Machine-learning estimates, not calculations

According to ML-estimated DFT-HSE06, a phosphorus divacancy in cubic gallium monophosphide (remark: shallow levels aren't counted) has a (0/2+) charge transition level above the VBM of 0.69 eV. According to ML-DFT-HSE06, a complex of S incorporated on the O sublattice and P incorporated on the O sublattice in tetragonal germanium(IV) oxide has an E_bind for neutral pair from neutral constituents (energy cost of separating the pair) of 0.41 eV.